Machine-learning estimates, not calculations

ML-HSE06 run on α-quartz SiO2, fluorine replacing an oxygen atom paired with selenium substituting for oxygen finished: binding energy (positive if they attract) (between neutral defects) = 0.64 eV
ML-HSE06 run on m-ZrO2, complex of substitutional Ba on the Zr sublattice and a Cl interstitial (remark: shallow levels aren't counted) finished: -2/-3 thermodynamic level below the CBM = 1.27 eV
ML-estimated HSE06 run on wurtzite AlN (P63mc), Be_Al-Ga_N complex finished: binding energy (positive if they attract) (Be_Al(-1) + Ga_N(-1) → Be_Al–Ga_N(-2)) = 0.03 eV
surrogate r2SCAN run on LiTaO3 (R3c), W migration by the interstitial mechanism, rhombohedral, charge +2 finished: migration barrier = 1.99 eV
ML-estimated HSE06 run on α-Al2O3, Ta_Al-V_O complex finished: energy lowering upon pairing, Ta_Al(-2) + v_O(-2) → Ta_Al–v_O(-4) = 3.02 eV
ML-estimated HSE06 run on ferroelectric orthorhombic HfO2, Lu on Hf's site next to Mg on Hf's site finished: association energy for Lu_Hf(-1) + Mg_Hf(-2) → Lu_Hf–Mg_Hf(-3) = -0.27 eV
ML-estimated HSE06 run on zinc-blende SiGe (F-43m), Sr_Ge substitution beside C at a Si site, an ordered alloy finished: binding energy (positive if they attract) (C_Si(0) + Sr_Ge(0) → C_Si–Sr_Ge(0)) = 1.22 eV
ML-r2SCAN run on ZrSiO4, C(O) diffusing via V(O), q = 0, zircon-type finished: migration barrier = 2.27 eV